Estimates, from a fitted model

Columns: ML-estimated coefficient of thermal conductivity [W/(m K)]; ML-estimated Debye temperature [kelvin]
Co1 S1 Te1 = 6.9 335
K6TaAs3O = 0.78 183
Zr0.69Ti0.31CoSb = 12.2 394
BeAl1.9Cr0.1O4 = 18.5 999
BeAl1.99Cr0.01O4 = 31.2 1050
Zr0.9Ti0.1SbCo = 11.9 393
Al1 Br1 O1 = 5.6 321
Y0.99Nd0.01VO4 (I41/amd) = 9.6 471
Mg2Ge0.7Si0.3 = 3.88 498
Al5 S12 Y3 (P21/m) = 2.30 390
Ga2 Si1 Te1 = 8.7 293
Ag1 Dy1 O1 Se1 = 1.59 249
As2 F2 Hf1 O6 = 3.49 321
Cu0.45Ag0.5In0.99Lu0.01Te2 = 1.55 174
K0.95Ag0.05F = 2.57 314
BaTiO2.95S0.05 = 3.54 421